Neural-network predictions for possibly hypothetical materials.

ML-RPBE predicts that ordered BaNpSi<sub>0.5</sub>Sn<sub>0.5</sub> (211) (Im-3m, cubic) has a ΔE_CH<sub>3</sub>* (RPBE) of 0.39 eV.